# Estimates from a network trained on simulations (not first-principles results)

We ran ML-r2SCAN on Bi$_{3}$Sn$_{2}$Ag(01$\bar{1}$2) surface (R$\bar{3}$m) and found that its surface energy γ is 0.37 J m⁻².